| compound | symmetry | system | theory | remark | result |
|---|---|---|---|---|---|
| rhombohedral lanthanum scandate | R-3c | - | ML-DFT-r2SCAN | - | volume per atom 13.3 Å³/atom |
| tetragonal TaScO4 | I4_1md | absolute temperature 300 K | ML-r²SCAN+U | - | phonon thermal conductivity 9.0 W m⁻¹ K⁻¹ |
| orthorhombic Sr2Rh3Ge2 | Pmma | - | ML-DFT-r2SCAN | - | volume-normalised absorption cross-section of a small spherical particle in water over 400–700 nm 20.1 μm²/μm³ |
| Zn2AuSn | Fm-3m | - | ML-DFT-r2SCAN | - | atomisation energy per atom including spin-orbit effects 2.37 eV/atom |
| monoclinic LaY3Sm4O12 | Pm | - | ML-DFT-r2SCAN | - | electron polaron stabilization energy 255 meV |
| triclinic LaAlTe2 | P1 | - | ML-r²SCAN+rVV10 | - | cohesive energy of the solid 4.45 eV/atom |
| triclinic magnesium metasilicate | P-1 | - | ML-r²SCAN+U and HSE06 | - | total infrared absorption intensity 3391 km/mol |
| Pb7S10 | R32 | - | ML-DFT-r2SCAN | - | largest shear component of the piezoelectric strain tensor 29.2 pC/N |
| monoclinic Hg6Si2O7 | C2/m | - | ML-r²SCAN shifted to the HSE06 gap | - | Δn (long-wavelength limit) 0.45 |
| SrAg2NiV2O8 | C2/c | - | ML-r²SCAN+U | - | mean-field transition temperature T_MF 8.3 K |
| orthorhombic Sr3AlO3Cl3 | Pnma | - | ML-r²SCAN+SOC | - | spin-splitting energy ΔE (CB) 0.0 meV |
| triclinic PbCu4Si2H4Cl2 | P1 | - | ML-r²SCAN+rVV10 | - | predicted band-gap deformation potential dE_g/d ln V 0.99 eV |
| La4Sn4Pd7PtAu4 | R-3 | - | ML-DFT-r2SCAN | - | ρ_0λ along the best axis 17.4 ×10⁻¹⁶ Ω m² |
| tetragonal Ti5MnSb2 | I4/mcm | - | ML-DFT-r2SCAN | - | total DOS at the Fermi energy calculated with SOC 0.84 per eV per atom |
| ZnAlAsSe | R3m | Ni on Zn's site, in the growth that favours it most | ML-r²SCAN with HSE06 band edges | further charges may be stable | charge-state -1 formation energy (E_F at the VB maximum) 2.55 eV |
| tetragonal PtSnO4 | I4_1md | - | ML-DFT-r2SCAN | - | hole density-of-states effective mass 4.4 m₀ |